In place of calculations or measurements, all entries below give a machine-learned model's estimate of what the named method would yield. Some random noise has been added.

Question: For a single Ru interstitial at the interface of Si (111) with an overlayer of YGa2 (remark: an idealized interface), what is the dopant segregation energy (positive if the dopant prefers the semiconductor interior to every interface site) in surrogate r2SCAN meta-GGA? Answer: -1.41 eV.
Modelling the Li_i defect at an interface site in the Gd3Si5/Si (110) stack (remark: an idealized interface) with surrogate r2SCAN meta-GGA, one finds that the bulk-to-interface segregation energy is -0.89 eV.
Surrogate r2SCAN meta-GGA puts the interface segregation energy for an interstitial Sc atom where CaGe (CrB type) meets Si (110) (remark: an idealized interface) at -1.4 eV.
Estimated relaxed work of separation for CuZn (110)/Ni2Si (210) (Co2Si structure) with 0.45 ML of B between film and substrate (remark: not checked against measurements) (surrogate r2SCAN meta-GGA): about 2.0 J m⁻².
Evaluating the binding energy (positive if they attract) (between neutral defects) for the copper-arsenic pair (Cu_Ge–As_Ge) in Ge with surrogate HSE06 hybrid DFT gives 1.0 eV.
Note that the surrogate r2SCAN meta-GGA relaxed film-substrate work of separation for a film of Pd (111) on PdCoO2 (01-12) (delafossite structure) with P at 0.62 monolayer coverage at the interface (remark: not checked against measurements) is 1.30 J m⁻².
Modelling the first-neighbour pair formed by an extra Cr atom on the monolayer and an added Mo atom on top of the layer in single-layer MoTe2 with surrogate HSE06 hybrid DFT, one finds that the neutral complex binding energy is -0.4 eV.
Q: What is the surrogate r2SCAN meta-GGA segregation energy (dopant energy at the best interface site minus that inside the semiconductor) for interstitial Zn at the Ge (111) face beneath a layer of MoAl5 (remark: an idealized interface)? A: -2.4 eV.
For interstitial Li next to interstitial Mn in β-Ga2O3 (C2/m), the surrogate HSE06 hybrid DFT binding energy Eb (neutral pair from neutral constituents, positive = bound) is 0.59 eV.
Within the surrogate r2SCAN meta-GGA approximation, the relaxed interfacial work of separation for an interface holding O at an areal density of 4.1 nm^-2 between Ir (111) and Nb2O5 (110) (B-type pentoxide structure) (remark: not checked against measurements) takes the value 0.40 J m⁻².
We report the surrogate HSE06 hybrid DFT binding energy of the complex (positive if bound) for neutral defects for Ruᵢ–N_Ge in zinc-blende SiGe (alloy in an ordered configuration) as 2.08 eV.
For Au (111) on HfO2 (-111) (baddeleyite structure) with 4.6 atoms/nm² of C between them (remark: not checked against measurements), the surrogate r2SCAN meta-GGA relaxed film-substrate work of separation is 0.1 J m⁻².
Applied to interstitial Co at an interface site in the NbSi2 (CrSi2 type)/SiGe (100) stack (remark: an idealized interface), surrogate r2SCAN meta-GGA gives the dopant segregation energy (best interface site relative to the semiconductor interior, negative if the interface is preferred) as -3.3 eV.
For the relaxed separation energy per unit area for a film of CoAl (110) on ZrSi (111) (FeB structure) with B at a dose of 9.0e14 cm^-2 at the interface (remark: not checked against measurements), the surrogate r2SCAN meta-GGA value is 3.66 J m⁻².
